{"compound": "Mg2Sb2O5", "space_group": "P1, triclinic", "method": "ML-r2SCAN meta-GGA", "electronic permittivity": 4.03}
{"compound": "PdBa3Sb2", "space_group": "Pnma, orthorhombic", "method": "ML-HSE06 hybrid DFT", "electronic permittivity": 10.7}
{"compound": "Hf2Cs2O5", "space_group": "C2/m, monoclinic", "method": "ML-HSE06, on the structure from r2SCAN", "electronic permittivity in HSE06": 3.15}
{"compound": "Ga8Te3S5", "space_group": "R3m", "method": "ML-r2SCAN and r2SCAN+rVV10", "electronic permittivity": 7.36}
{"compound": "Sn2Li2Te3", "space_group": "R-3m, rhombohedral", "method": "ML-HSE06 hybrid DFT", "electronic permittivity": 15.0}
{"compound": "CuAt", "space_group": "P-3m1", "method": "ML-r2SCAN meta-GGA", "electronic permittivity by r2SCAN": 6.53}
{"compound": "Mn4SeO4Te", "space_group": "P213, cubic", "method": "ML-r2SCAN meta-GGA", "electronic permittivity by r2SCAN": 8.00}
{"compound": "Bi2CeLi3S6", "space_group": "C2/m, monoclinic", "method": "ML-r2SCAN meta-GGA", "electronic permittivity": 6.84}
{"compound": "CrAsSe3", "space_group": "C2/m, monoclinic", "method": "ML-r2SCAN meta-GGA", "electronic permittivity": 13.9}
{"compound": "SrHo2PtO5", "space_group": "P4/mbm", "method": "ML-r2SCANh", "electronic permittivity": 4.70}
{"compound": "Sn2Fr2S3", "space_group": "R-3m, rhombohedral", "method": "ML-r2SCAN meta-GGA", "electronic permittivity by r2SCAN": 5.69}
{"compound": "MgMn4Ga2HgS9", "space_group": "P-1", "method": "ML-HSE06 hybrid DFT", "electronic permittivity": 5.46}
{"compound": "Cu17Ca7O24", "space_group": "Pmm2, orthorhombic", "method": "ML-HSE06 hybrid DFT", "electronic permittivity": 4.59}
{"compound": "SnMnHf9O22", "space_group": "R3, rhombohedral", "method": "ML-HSE06 hybrid DFT", "electronic permittivity": 4.70}
{"compound": "Cs2SSnO6", "space_group": "C2/c, monoclinic", "method": "ML-r2SCAN meta-GGA", "electronic permittivity by r2SCAN": 2.73}
{"compound": "Na(C8H6ON4S)(PCl6)", "space_group": "Cm", "method": "ML-HSE06 hybrid DFT", "electronic permittivity": 2.79}